The numbers that follow are not calculations or measurements: all are machine-learned estimates of what the specified method would give. Some random noise has been added.

This section concerns a vacancy whose nearest neighbours include three Te and one Sb in Si (elemental silicon), whose total complex binding energy (summed formation energies of the neutral constituents minus that of the neutral cluster) in ML-predicted HSE06 is 10.0 eV.
If ML-predicted HSE06 is used for silicon-I containing an interstitial Mo atom attached to the dopant-decorated vacancy As3V (remark: all defects neutral), the resulting binding energy of the added interstitial is about 2.1 eV.
Evaluating the relaxed adhesion energy (work per area to split the interface, minimized over which surface keeps the impurity) for TiN(001) on LaPO4(010) (monazite type) with S at 0.28 monolayer coverage between them (remark: this method failed a lab check: a work of adhesion's change between two substrates) with ML-predicted r2SCAN+rVV10 gives about 0.5 J/m².
Checked the ML-predicted HSE06 complex binding energy (> 0 is attractive) for neutral pair from neutral constituents for a selenium–hydrogen defect pair (SeGe–HGe) in germanium (Ge) and got 2.4 eV.
In the ML-predicted r2SCAN description of the N_Si substitutional defect placed at the RuO2 (rutile type)-on-Si(001) interface (remark: an idealized interface), the segregation energy (negative when the best interface site is more stable than a site inside the semiconductor) is about -3.08 eV.
For a complex of a substitutional Mg atom and a substitutional Ta atom in diamond cubic silicon (Fd-3m), we find the ML-predicted HSE06 pair binding energy for neutral pair from neutral constituents (positive if bound) to be 2.67 eV.
Note on the Pd_i defect at the interface of Si(110) with an overlayer of PdSn3 (remark: an idealized interface): segregation energy per dopant atom with ML-predicted r2SCAN is -1.9 eV.
[ML-predicted HSE06] The capture energy (drop in energy on adding one neutral interstitial to the neutral cluster) for the defect in diamond-cubic Ge (Fd-3m) made by adding a single C interstitial to the vacancy-centred Sn3V cluster is about 3.66 eV.
Applied to the Os(0001)/ZnO(10-10) (wurtzite type) stack with O at 0.62 monolayer coverage between the layers (remark: not checked against measurements), ML-predicted r2SCAN gives the relaxed work of separation as about 0.1 J/m².
For a Re–La defect pair (Re_Si–La_Si) in zinc-blende SiGe (alloy with ordered site occupancy), the ML-predicted HSE06 binding energy of the complex (neutral pair from neutral constituents, energy cost of separating the pair) is 0.9 eV.
With exchange and correlation described by ML-predicted r2SCAN, the best-site segregation energy for an interstitial W atom at the boundary between Si(110) and a film of Gd3Si5 (remark: an idealized interface) is -3.0 eV.
The entry for antimony substituting for nitrogen adjacent to a boron self-interstitial in zinc-blende BN records the ML-predicted HSE06 binding energy Eb (neutral pair from neutral constituents, > 0 is attractive) as -0.28 eV.
Here the interfacial segregation energy for an extra Pd atom between lattice sites sitting between the Nb film and the Ge(111) surface (remark: an idealized interface) is given by ML-predicted r2SCAN as -2.39 eV.
As for the Ru(0001)/BiOCl(001) (matlockite type) boundary decorated with 6.6e14 atoms/cm² of Cr (remark: this method failed a lab check: a work of adhesion's change between two substrates), the interfacial work of separation (both surfaces relaxed, impurity retained by the one that binds it more strongly) with ML-predicted r2SCAN+rVV10 comes out at 1.06 J/m².
Note on silicon-I containing the Cr interstitial attached to a monovacancy with two Ga substituted in its first shell: interstitial binding energy (relative to the existing neutral cluster and a distant neutral interstitial, positive if bound) with ML-predicted HSE06 is 2.0 eV.
